# Approximate values from a learned model for real and hypothetical materials (not simulated directly)

Compound & Space group & Method & Absorption of a small sphere in water (400 to 700 nm) [μm²/μm³] \\
\hline
Ba4La6Nb6Si9Pd5 & Pm & ML-r2SCAN meta-GGA & 14 \\
Mg5ZnInCo3Sn6 & Immm & ML-r2SCAN meta-GGA & 11 \\